Q: What does ML-r2SCAN+rVV10 give for Nb2B3 (R-3m)?
A: The E_coh per atom is 7.33 eV per atom.

Task: estimate the ML-r2SCAN+rVV10 result for HfAg2 (Cmcm).
Answer: E_coh per atom 4.33 eV per atom

Task: estimate the ML-r²SCAN result for SrPd2V (R-3m).
Answer: E_coh per atom 4.03 eV per atom

Task: estimate the ML-r2SCAN+rVV10 result for AuAl2TiSe5 (P21/m).
Answer: E_coh per atom 4.22 eV per atom